Machine-learning estimates, not calculations

We ran surrogate HSE06 on a nearest-neighbor Mg_{In}–P_{In} pair in InGaZnO4 in P2/m (an ordered alloy) and found that its binding energy (Mg_{In}^-1 + P_{In}^+2 → (Mg_{In}–P_{In})^+1, positive means attraction) is 0.83 eV. We ran surrogate HSE06 on a nearest-neighbor Fe_{Si}–K_{i} pair in quartz (SiO2) in P3221 and found that its binding energy (Fe_{Si}^0 + K_{i}^+1 → (Fe_{Si}–K_{i})^+1, positive means attraction) is 0.38 eV. When a nearest-neighbor As_{O}–Mn_{i} pair in α-Al2O3 in R-3c is calculated with ML-HSE06, the binding energy (Fermi energy at the conduction band edge, positive means attraction) is 0.33 eV. When a nearest-neighbor Zn_{C}–V_{Si} pair in 3C-SiC in F-43m is calculated with ML-estimated HSE06, the binding energy (Zn_{C}^+1 + V_{Si}^0 → (Zn_{C}–V_{Si})^+1, positive means attraction) is 3.95 eV. When a nearest-neighbor Mg_{Zn}–Sc_{Zn} pair in wurtzite ZnO in P63mc is calculated with surrogate HSE06, the binding energy (Fermi energy at the valence band edge, positive means attraction) is 0.02 eV. When a nearest-neighbor N_{i}–Ni_{i} pair in monoclinic HfO2 is calculated with ML-HSE06, the binding energy (N_{i}^-3 + Ni_{i}^+1 → (N_{i}–Ni_{i})^-2, positive means attraction) is 1.5 eV. When a nearest-neighbor I_{Te}–N_{Te} pair in zinc-blende CdTe is calculated with ML-estimated HSE06, the binding energy (I_{Te}^+1 + N_{Te}^-1 → (I_{Te}–N_{Te})^0, positive means attraction) is 0.38 eV. When a nearest-neighbor Na_{Hf}–V_{Si} pair in zircon-type HfSiO4 is calculated with ML-predicted HSE06, the binding energy (Na_{Hf}^-1 + V_{Si}^0 → (Na_{Hf}–V_{Si})^-1, positive means attraction) is 1.52 eV. We ran estimated HSE06 on a nearest-neighbor S_{N}–F_{i} pair in wurtzite GaN and found that its binding energy (Fermi energy at the valence band edge, positive means attraction) is -0.28 eV. When a nearest-neighbor Ti_{Ga}–Cu_{i} pair in beta-Ga2O3 in C2/m is calculated with estimated HSE06, the binding energy (Ti_{Ga}^0 + Cu_{i}^-1 → (Ti_{Ga}–Cu_{i})^-1, positive means attraction) is 0.26 eV. We ran ML-estimated HSE06 on a nearest-neighbor Hf_{W}–N_{S} pair in 2H-WS2 in P63/mmc and found that its binding energy (Hf_{W}^-1 + N_{S}^-1 → (Hf_{W}–N_{S})^-2, positive means attraction) is -0.1 eV. We ran surrogate HSE06 on a nearest-neighbor Sc_{B}–Na_{i} pair in c-BN and found that its binding energy (neutral pair from neutral constituents, positive means attraction) is 0.85 eV.